Estimated by a model fitted to DFT

cubic Nb3Au(110)/orthorhombic Pd3S(001) interface; ML-predicted r²SCAN+rVV10; interface separation energy: 4.55 J/m^2
Fd-3m YPt2(110) on P63/mmc Ru(0001); ML-predicted r²SCAN+rVV10; interface separation energy: 3.65 J/m^2
hexagonal MoP(10-10)/cubic CsPbCl3(100) interface; ML-predicted r²SCAN+rVV10 (remark: this method failed a lab check: work of separation); interface separation energy: 0.49 J/m^2
Pm-3m ScAl3(111) on Immm CsS(010); ML-predicted r²SCAN+rVV10 (remark: this method failed a lab check: work of separation); interface separation energy: 1.02 J/m^2
Mg(0001) on a wolframite-structured MgWO4(−111) substrate; ML-predicted r²SCAN+rVV10 (remark: this method failed a lab check: a work of adhesion's change between two substrates); work of interfacial separation per unit area: 1.06 J/m^2
tetragonal Zr3Si(100)/cubic NdCd(100) interface; ML-predicted r²SCAN+rVV10; interface separation energy: 2.84 J/m^2
rhombohedral Y2C(0001)/hexagonal PtSb(10-11) interface; ML-predicted r²SCAN+rVV10; interface separation energy: 3.03 J/m^2
I4/mmm NbPd3(112) on Im-3m Nb(111); ML-predicted r²SCAN+rVV10; interface separation energy: 3.87 J/m^2
cubic Ti3AlC(110)/cubic GaAs(110) interface; ML-predicted r²SCAN+rVV10 (remark: this method failed a lab check: work of separation); interface separation energy: 3.55 J/m^2
orthorhombic Ca2Sn(100)/rhombohedral ScBO3(10-11) interface; ML-predicted r²SCAN+rVV10; interface separation energy: 1.07 J/m^2
cubic C(110)/tetragonal CuAlS2(110) interface; ML-predicted r²SCAN+rVV10; interface separation energy: 1.35 J/m^2
cubic Ba3SnO(110)/hexagonal MoP(0001) interface; ML-predicted r²SCAN+rVV10; interface separation energy: 1.6 J/m^2